β-Al0.25In0.5Ga1.25O3/β-In0.5Ga1.5O3 on β-Ga2O3(001) | an ML model of a dielectric-dependent hybrid + SOC (remark: this method failed a lab check) | electron barrier from the first layer into the second: -0.14 eV
PbTiO₃/Sr₀.₅Pb₀.₅Sn₀.₇₅Ti₀.₂₅O₃ on a (001) KNbO₃ substrate | an ML model of a dielectric-dependent hybrid + SOC (remark: this method failed a lab check) | electron barrier from the first layer into the second: 1.24 eV
β-Al₀.₂₅In₀.₂₅Ga₁.₅O₃/β-AlGaO₃ on a (010) β-AlGaO₃ substrate | an ML model of a dielectric-dependent hybrid + SOC (remark: this method failed a lab check) | electron barrier from the first layer into the second: 1.22 eV
SrZrO₃/KNbO₃ on a (001) KNbO₃ substrate | an ML model of a dielectric-dependent hybrid + SOC (remark: this method failed a lab check) | electron barrier from the first layer into the second: -2.56 eV
K₀.₅Li₀.₅TaO₃/KTaO₃ on a (001) SrTiO₃ substrate | an ML model of a dielectric-dependent hybrid + SOC (remark: this method failed a lab check) | electron barrier from the first layer into the second: -0.37 eV
Sr₀.₅Pb₀.₅SnO₃/LaAl₀.₅Sc₀.₅O₃ on a (001) Ba₀.₅Pb₀.₅Hf₀.₇₅Sn₀.₂₅O₃ substrate | an ML model of a dielectric-dependent hybrid + SOC (remark: this method failed a lab check) | electron barrier from the first layer into the second: 2.51 eV
SrZr₀.₂₅Sn₀.₇₅O₃/PbSnO₃ on a (001) Ba₀.₅Pb₀.₅TiO₃ substrate | an ML model of a dielectric-dependent hybrid + SOC (remark: this method failed a lab check) | electron barrier from the first layer into the second: -1.31 eV
β-AlGaO3/β-Al1.5Ga0.5O3 on β-Al0.5Ga1.5O3(010) | an ML model of a dielectric-dependent hybrid + SOC (remark: this method failed a lab check) | electron barrier from the first layer into the second: 0.39 eV
β-AlGaO₃/β-Al₀.₇₅In₀.₅Ga₀.₇₅O₃ on a (2̄01) β-AlIn₀.₅Ga₀.₅O₃ substrate | an ML model of a dielectric-dependent hybrid + SOC (remark: this method failed a lab check) | electron barrier from the first layer into the second: -0.50 eV
K0.5Ag0.5TaO3/NaTaO3 on SrSnO3(001) | an ML model of a dielectric-dependent hybrid + SOC (remark: this method failed a lab check) | electron barrier from the first layer into the second: 0.22 eV
LaScO₃/La₀.₅Y₀.₅Ga₀.₂₅Sc₀.₇₅O₃ on a (001) BiGa₀.₇₅In₀.₂₅O₃ substrate | an ML model of a dielectric-dependent hybrid + SOC (remark: this method failed a lab check) | electron barrier from the first layer into the second: 0.21 eV
NaNbO₃/AgNb₀.₂₅Sb₀.₇₅O₃ on a (001) KTaO₃ substrate | an ML model of a dielectric-dependent hybrid + SOC (remark: this method failed a lab check) | electron barrier from the first layer into the second: -0.72 eV